Approximate values: calculated results with some random noise added.

Method: approximate HSE06; property: 3D migration barrier; structure: interstitial iron diffusion in MgO (charge state +2, unpaired electrons: 4); value: about 0.26 eV.
Using approximate r²SCAN, we find that the ΔE$_{seg}$ (GaN bulk → interface) for Sc in place of Al or Ga at the interface of Al0.25Ga0.75N on GaN(0001) (0.95×10¹⁴ per cm²) is -0.06 eV.
Within the approximate r²SCAN approximation, the binding energy for ($\mathrm{Si_{Y}}$–$\mathrm{Vac_{Y}}$)$^{4-}$ from $\mathrm{Si_{Y}}^{-}$ + $\mathrm{Vac_{Y}}^{3-}$ (> 0 is attractive) for the complex formed by a silicon atom occupying an yttrium lattice site and an yttrium vacancy defect ($\mathrm{Si_{Y}}$–$\mathrm{Vac_{Y}}$) in cubic Y$_2$O$_3$ (Ia$\bar{3}$) (remark: the host may rearrange around Si_Y–v_Y(-4); Si_Y–v_Y(-4) may not be converged) takes the value about 0.22 eV.
For O_As or O_P at the In$_{0.5}$Ga$_{0.5}$P/GaAs(001) interface (areal density 1.56 × 10¹⁴ cm⁻²), the approximate HSE06 energy for P-site substitution in the second In$_{0.5}$Ga$_{0.5}$P atomic layer with respect to the main interfacial site is -0.02 eV.
The approximate r²SCAN result for the 3D migration barrier of diffusion of the $\mathrm{Cl_{O}}$-$\mathrm{Vac_{O}}$ complex in bixbyite Y$_2$O$_3$ (Ia$\bar{3}$, charge state +3) is about 2.01 eV.
